Estimates, from a fitted model

The ML-estimated enthalpy of formation ΔH_f of the nickel germanide Ni7Ge2 is -0.27 eV/atom.
the niobium cesium telluride NbCs3Te4 -> ML-estimated room-temperature thermal conductivity: 0.413 W/(m K)
WCdC2O6 sample notes — ML-estimated highest optical mode frequency should be 1571 cm^-1.
// the indium gallium nickel oxide InGaNi2O5: ML-estimated electron effective mass is 0.40 m₀